Estimates for ideal, clean interfaces

When Im-3m V(100) on P4/nmm NaMgAs(001) is calculated with surrogate r2SCAN+rVV10 (remark: this method failed a lab check: work of separation), the interfacial work of separation is 0.79 J/m^2.
When the P2_1 HfZrO4(001) [ferroelectric hafnia (100)]/P2/c ScTaO4(010) interface is calculated with surrogate r2SCAN+rVV10, the interfacial work of separation is 2.56 J/m^2.
When the Pnma LaScO3(001)/P4/nmm LaCuOS(102) interface is calculated with surrogate r2SCAN+rVV10, the interfacial work of separation is 1.02 J/m^2.
We ran surrogate r2SCAN+rVV10 on P-6m2 MoC(10-10) on P-3m1 Pr2O2Se(01-11) (remark: this method failed a lab check: work of separation) and found that its interfacial work of separation is 1.43 J/m^2.